A fitted model's guesses:

When the (010) surface of Zr3GaB (Cmcm) is calculated with an ML model of the study of adsorption in HSE06+D4 (starting from r²SCAN's structures), the E_ads of CH3 (HSE06+D4) is -0.3 eV.

When the (021) surface of Au3Al2 (Pnma) is calculated with an ML model of the study of adsorption in HSE06+D4 (starting from r²SCAN's structures), the E_ads of CO (HSE06+D4) is -0.6 eV.

We ran ML-DFT-r2SCAN on a (010)-oriented surface of orthorhombic bismuth aluminum antimonide (Bi2Al3Sb5) (Pmn2_1, No. 31) and found that its DFT-r2SCAN OH adsorption energy is -0.3 eV.

When the (100) surface of Si2GeAs3W5 (Cmm2) is calculated with an ML model of the study of adsorption in HSE06+D4 (starting from r²SCAN's structures), the H adsorption energy (HSE06+D4) is -0.8 eV.

We ran ML-DFT-r2SCAN on a (211)-oriented surface of cubic ScNi3 intermetallic (Pm-3m, No. 221) and found that its DFT-r2SCAN NH3 adsorption energy is -1.1 eV.

We ran ML-DFT-r2SCAN on a (11-23)-oriented surface of rhombohedral titanium nitride (Ti3N) (R-3c, No. 167) and found that its F adsorption energy (r2SCAN) is -3.2 eV.

We ran an ML model of the study of adsorption in HSE06+D4 (starting from r²SCAN+rVV10's structures) on rhombohedral CuGeNiSe(0001) surface (R-3m, No. 166) and found that its E_ads of HCOO (HSE06+D4) is 0.0 eV.

When the (010) surface of Sc2IrIn6 (Cmmm) is calculated with ML-RPBE, the H adsorption energy (RPBE) is 0.0 eV.

When a (01-14)-oriented surface of trigonal ruthenium tantalum oxide (RuTaO5) (P-3m1, No. 164) is calculated with an ML model of the study of adsorption in HSE06 (starting from r²SCAN's structures), the E_ads of OH (HSE06) is 1.1 eV.

When a (101)-oriented surface of tetragonal CaTa2In2Cu intermetallic (P-42m, No. 111) is calculated with ML-RPBE, the N adsorption energy (RPBE) is -1.8 eV.

We ran ML-RPBE on the (100) surface of Ni3B (I-4) and found that its C adsorption energy (RPBE) is 2.0 eV.

We ran ML-RPBE on the (20-1) surface of K4GeO4 (C2/m) and found that its ΔE_CO* (RPBE) is -0.6 eV.

We ran an ML model of the study of adsorption in HSE06 (starting from r²SCAN's structures) on a (110)-oriented surface of orthorhombic cobalt iron oxide (CoFeO3) (Pnma, No. 62) and found that its hydrogen adsorption energy calculated with the HSE06 hybrid functional is -1.6 eV.

We ran ML-RPBE on a (210)-oriented surface of cubic molybdenum manganese nitride (MoMn3N) (Pm-3m, No. 221) and found that its O adsorption energy (RPBE) is -1.4 eV.

We ran ML-DFT-r2SCAN on rhombohedral B2CdO6Zr(10-14) surface (R-3, No. 148) and found that its F adsorption energy (r2SCAN) is 1.1 eV.

We ran an ML model of the study of adsorption in HSE06 (starting from r²SCAN's structures) on a (110)-oriented surface of cubic In3Ni6Al2 intermetallic (Im-3m, No. 229) and found that its oxygen adsorption energy calculated with the HSE06 hybrid functional is -0.7 eV.

When the (131) surface of K4Pu2Ti13Ni4S32 (C2/m) is calculated with ML-RPBE, the Cl adsorption energy (RPBE) is -0.7 eV.

We ran ML-RPBE on a (10-11)-oriented surface of rhombohedral FeNi4Ga3 intermetallic (R3, No. 146) and found that its ΔE_OH* (RPBE) is -0.1 eV.

We ran ML-RPBE on a (201)-oriented surface of tetragonal VPd3Al4 intermetallic (P4/mmm, No. 123) and found that its C adsorption energy (RPBE) is 2.4 eV.

When cubic CoSi2Tc(110) surface (Fm-3m, No. 225) is calculated with ML-RPBE, the H adsorption energy (RPBE) is -0.2 eV.

We ran ML-RPBE on a (112)-oriented surface of tetragonal strontium ruthenium copper nitride (Sr2RuCuN) (P4/mmm, No. 123) and found that its N adsorption energy (RPBE) is -0.2 eV.

We ran ML-RPBE on the (331) surface of Ti3Os2SnO (Fd-3m) and found that its N adsorption energy (RPBE) is -1.7 eV.

We ran ML-RPBE on a (115)-oriented surface of tetragonal HfNb15Sn4 intermetallic (P4/mmm, No. 123) and found that its O adsorption energy (RPBE) is -2.5 eV.

We ran ML-DFT-r2SCAN on a (112)-oriented surface of tetragonal silver copper sulfide (Ag3CuS2) (I4_1/a, No. 88) and found that its DFT-r2SCAN CH3 adsorption energy is 1.2 eV.